formula  space group  functional  remark  result
CeTaN<sub>3</sub> (cerium tantalum nitride)  P2<sub>1</sub>/m  ML-HSE06  -  estimated E<sub>gap</sub> 1.94 eV
Ir(111)/molybdite-structured MoO<sub>3</sub>(100)  -  ML-r2SCAN+rVV10  this method failed a lab check  interfacial cleavage energy 0.76 J/m2